These calculated values have been blurred a little, so none is exact

According to approximate HSE06, Sc on Hf's site next to Sc on Hf's site in ferroelectric orthorhombic HfO2 (remark: the host may rearrange around Sc_Hf–Sc_Hf(+1)) has a E(+1/0) − E_VBM of 0.01 eV.